Learned estimates of DFT results for possibly hypothetical materials:

## hexagonal MoTiB (space group P-62m)
ML-DFT-r2SCAN results
width of hyperbolic range: 0.000 eV

## orthorhombic SnRh₃Ti₄ (space group Pmm2)
ML-DFT-r2SCAN results
width of hyperbolic range: 0.000 eV

## hexagonal Fe₃TeGe₂ (space group P6/mmm)
ML-DFT-r2SCAN results
width of hyperbolic range: 0.000 eV

## hexagonal Fe₂Ti₃Ge₃ (space group P-62m)
ML-DFT-r2SCAN results
width of hyperbolic range: 0.000 eV

## monoclinic BiGaSc₄Se₂ (space group P2/m)
ML-DFT-r2SCAN results
width of hyperbolic range: 0.000 eV

## ZnRuSb4 (space group I4/mcm)
ML-DFT-r2SCAN results
width of hyperbolic range: 0.000 eV

## tetragonal IrPd₂HfB (space group P4/mmm)
ML-DFT-r2SCAN results
width of hyperbolic range: 0.000 eV

## triclinic Os₂Ag₄GaNbSe (space group P-1)
ML-r2SCAN+rVV10 results
width of hyperbolic range: 0.000 eV